1. Rh₄SnBi₃ in Pm, monoclinic: ML-DFT-r2SCAN root-mean-square Fermi velocity 4.39 ×10⁵ m/s
2. MgAg₇Ir₂Sn₂ in Cmmm, orthorhombic: ML-DFT-r2SCAN root-mean-square Fermi velocity 7.01 ×10⁵ m/s
3. Ca₂CoV₄Ge₂ in I4/mmm, tetragonal: ML-DFT-r2SCAN root-mean-square Fermi velocity 2.42 ×10⁵ m/s
4. Ga2RuAs2 in Imm2: ML-DFT-r2SCAN root-mean-square Fermi velocity 4.81 ×10⁵ m/s
5. La₂AuAl in P4/mmm, tetragonal: ML-DFT-r2SCAN root-mean-square Fermi velocity 4.96 ×10⁵ m/s
6. Ti₃Ir₉Ru₈ in R3, rhombohedral: ML-DFT-r2SCAN root-mean-square Fermi velocity 2.72 ×10⁵ m/s
7. Ta₂CuTe₇ in C2/m, monoclinic: ML-r2SCAN+rVV10 root-mean-square Fermi velocity 3.85 ×10⁵ m/s
8. Cu5Al4Ga in P4/mmm: ML-DFT-r2SCAN root-mean-square Fermi velocity 10.4 ×10⁵ m/s
9. ScTi₂Cr₆SiTe₁₉ in P1, triclinic: ML-r2SCAN+rVV10 root-mean-square Fermi velocity 2.41 ×10⁵ m/s
10. W₂Fe₃Ir₃ in C2/m, monoclinic: ML-DFT-r2SCAN root-mean-square Fermi velocity 3.18 ×10⁵ m/s
11. BaNa12Sr2Ca6 in P-1: ML-DFT-r2SCAN root-mean-square Fermi velocity 3.91 ×10⁵ m/s
12. Sr2CaNbO6 in C2/m: ML-DFT-r2SCAN root-mean-square Fermi velocity 0.95 ×10⁵ m/s
13. CaIr₂K₅ in Immm, orthorhombic: ML-DFT-r2SCAN root-mean-square Fermi velocity 3.68 ×10⁵ m/s
14. AgS in C2/c, monoclinic: ML-DFT-r2SCAN root-mean-square Fermi velocity 5.78 ×10⁵ m/s
15. Ba5MgAg4 in P4/mmm: ML-DFT-r2SCAN root-mean-square Fermi velocity 4.65 ×10⁵ m/s
16. Fe5Zr6Au in Immm: ML-DFT-r2SCAN root-mean-square Fermi velocity 3.65 ×10⁵ m/s
17. Pt₁₂ZnGa₃ in P4/mmm, tetragonal: ML-DFT-r2SCAN root-mean-square Fermi velocity 3.77 ×10⁵ m/s
18. MnMgGe in Pmmm, orthorhombic: ML-DFT-r2SCAN root-mean-square Fermi velocity 4.09 ×10⁵ m/s
19. Cd₂In₅Ni₃Rh₆ in I-4m2, tetragonal: ML-DFT-r2SCAN root-mean-square Fermi velocity 4.24 ×10⁵ m/s
20. SrPb2 in I41/amd: ML-DFT-r2SCAN root-mean-square Fermi velocity 6.56 ×10⁵ m/s
21. Pt₉In₂Al in P4/mmm, tetragonal: ML-DFT-r2SCAN root-mean-square Fermi velocity 3.93 ×10⁵ m/s
22. Sc₄Ni₂AuZn in R-3m, rhombohedral: ML-DFT-r2SCAN root-mean-square Fermi velocity 4.75 ×10⁵ m/s
23. Be₄C in P4/nmm, tetragonal: ML-DFT-r2SCAN root-mean-square Fermi velocity 8.4 ×10⁵ m/s
24. LaY₅S₆ in C2/m, monoclinic: ML-DFT-r2SCAN root-mean-square Fermi velocity 7.84 ×10⁵ m/s
25. PdAu₂Sb₄ in C2/m, monoclinic: ML-DFT-r2SCAN root-mean-square Fermi velocity 7.9 ×10⁵ m/s
26. Rb2Gd2Ti6Cu2S7 in Cmcm: ML-DFT-r2SCAN root-mean-square Fermi velocity 2.65 ×10⁵ m/s
27. Sr₂Cu₄AuSi₃ in P-4m2, tetragonal: ML-DFT-r2SCAN root-mean-square Fermi velocity 6.60 ×10⁵ m/s
28. V₄WB₅ in P4/mmm, tetragonal: ML-DFT-r2SCAN root-mean-square Fermi velocity 4.15 ×10⁵ m/s
29. Ba2PdZnSn2 in P-6m2: ML-DFT-r2SCAN root-mean-square Fermi velocity 4.66 ×10⁵ m/s
30. Nb₂Sb₂O in Cmce, orthorhombic: ML-r2SCAN+rVV10 root-mean-square Fermi velocity 3.90 ×10⁵ m/s
31. Zr₄CoAu in P4/mcc, tetragonal: ML-DFT-r2SCAN root-mean-square Fermi velocity 1.98 ×10⁵ m/s
32. Ta₃Cr₂Pd in C2/m, monoclinic: ML-DFT-r2SCAN root-mean-square Fermi velocity 2.86 ×10⁵ m/s